Machine-learning estimates for known or invented materials

Task: estimate the ML-r²SCAN+U and HSE06 result for Mg2YFe3O8 (magnesium yttrium iron oxide) (P4/mmm).
Answer: lattice contribution to the static dielectric constant 13.1

Q: What does ML-r²SCAN and r²SCAN+rVV10 give for BaSrMgSbP (Cmc21)?
A: The lattice contribution to the static dielectric constant is 6.8.

Q: What does ML-DFT-r2SCAN give for Ag6Mo2O7AtF3 (P3m1)?
A: The lattice contribution to the static dielectric constant is 6.3.

Task: estimate the ML-DFT-r2SCAN result for Er7Nb7TeO24 (P-4).
Answer: lattice contribution to the static dielectric constant 21.2